In place of calculations or measurements, all entries below give a machine-learned model's estimate of what the named method would yield. Some random noise has been added.

At the ML-estimated r2SCAN level, the segregation energy per atom (most stable interface position minus a position inside the semiconductor) for an interstitial Na atom at the plane of contact between Na (bcc) and Ge(110) (remark: an idealized interface) is -0.95 eV.
ML-estimated r2SCAN+rVV10 predicts the separation energy per unit area (after relaxation, impurity kept on the side that minimizes the energy) for Mo-ended Mo2B(001) (CuAl2 structure) coated with Mo(110), with 0.33 ML of S at the boundary (remark: this method has passed no lab check, and failed one on pairs that react) to be 3.3 J/m2.
For a system consisting of one Al atom adsorbed on the sheet as a nearest neighbour of one B atom adsorbed on the sheet in monolayer WS2, the ML-estimated HSE06 neutral-pair binding energy (positive when the pair is more stable than its separate neutral parts) is 1.2 eV.
For the work of separation (relaxed, with the impurity staying on whichever surface gives the lower energy) of a film of Ta(110) on BaO-ended cubic perovskite-type BaTiO3(001) with 1.4e15 atoms/cm² of Mg at the interface (remark: this method failed a lab check: a work of adhesion's change between two substrates), ML-estimated r2SCAN+rVV10 yields about 0.79 J/m2.
Evaluating the segregation energy per atom (most stable interface position minus a position inside the semiconductor) for the Al_i defect at the Si(001) face beneath a layer of TiGa3 (remark: an idealized interface) with ML-estimated r2SCAN gives -1.85 eV.
We report the ML-estimated HSE06 overall binding energy for a complex of one vacancy and two Sn on adjoining lattice sites in germanium (remark: all defects neutral) as about 1.1 eV.
As for B on a host lattice site at the junction of NbPt2 (relaxed from COD 1523673) and Si(111) (remark: an idealized interface), the segregation energy (final minus initial energy as the dopant leaves the semiconductor interior for the best interface site) with ML-estimated r2SCAN comes out at about -0.4 eV.
The ML-estimated r2SCAN+rVV10 result for the work of separation of Co(0001) on TaN-ended Ta2N(-12-11) (ε-Fe2N structure) with 10.8 atoms/nm² of Cl between them (remark: this method has passed no lab check, and failed one on pairs that react) is 0.9 J/m².
The table lists the ML-estimated HSE06 binding energy (drop in energy from two distant neutral defects to one neutral pair) for a defect pair in litharge-type SnO with a single Si atom replacing O next to an interstitial Ru atom as 2.5 eV.
The table lists the ML-estimated HSE06 pair stabilization energy (energy saved by combining two neutral defects into a neutral complex) for the 1NN complex of Bi on the Ge sublattice with substitutional N on the Ge site in Ge (Fd-3m) as 1.76 eV.
If you need the pairing energy (isolated neutral defects minus neutral pair, positive if bound) for O substituting for Ge directly beside an interstitial Na atom in SiGe, ordered as zinc blende (the real alloy is random), ML-estimated HSE06 gives about 1.3 eV.
